{"formula": "β-Al1.5In0.5O3/β-AlIn0.5Ga0.5O3 on a (−201) β-Ga2O3 substrate", "xc": "an ML model of a dielectric-dependent hybrid + SOC", "remark": "this method failed a lab check", "ΔEc (second layer relative to the first layer) [eV]": -0.7}
{"formula": "amorphous Ta58La22Sb13Ti7 oxide", "xc": "ML-DFT (r2SCAN)", "remark": "a learned potential made the glass", "predicted bandgap energy with band tails included [eV]": 3.6}
{"formula": "amorphous Si34Mg33Al33 oxide", "xc": "ML-DFT (r2SCAN)", "remark": "a learned potential made the glass", "dielectric constant κ (static)": 7.2}
{"formula": "Tb3UO6I3", "sg": "P4mm", "case": "calculated at 300 K", "xc": "ML-DFT (r2SCAN)", "κL (isotopically pure) [W/(m·K)]": 2.7}
{"formula": "In0.125Ga0.875As/GaP0.6875Sb0.3125 on GaAs(001)", "xc": "ML-HSE06 + SOC", "remark": "this method failed a lab check", "ΔEc (second layer relative to the first layer) [eV]": 0.5}
{"formula": "Ra3Ga2BF15", "sg": "Pmmn", "xc": "ML-DD-RSH-CAM with spin-orbit coupling", "predicted band gap [eV]": 11.3}
{"formula": "crystalline NbAlC2 on amorphous HfSiO4 with 2 O/nm² between them", "xc": "ML-DFT (r2SCAN)", "remark": "a learned potential made the glass", "unrelaxed Wad [J/m2]": 2.2}
{"formula": "gold (Au)", "sg": "Fm-3m", "case": "dilute-limit Ag incorporation", "xc": "ML-DFT (r2SCAN)", "solution energy relative to the elemental solute [eV]": -0.2}
{"formula": "ZnS0.125Se0.875/In0.8125Al0.1875As0.9375Sb0.0625 on GaSb(001)", "xc": "ML-HSE06 + SOC", "remark": "this method failed a lab check", "ΔEc (second layer relative to the first layer) [eV]": -0.4}
{"formula": "Ca2PF", "sg": "Pmmn", "case": "(001) facet", "xc": "ML-DFT (r2SCAN)", "surface energy σ [J/m2]": 0.6}
{"formula": "GaIrSn", "sg": "P-62m", "case": "(10-10) facet", "xc": "ML-DFT (r2SCAN)", "surface energy σ [J/m2]": 1.0}
{"formula": "TiGaO3", "sg": "C2/c", "xc": "ML-r²SCAN+U", "effective hole mass [m₀]": 6}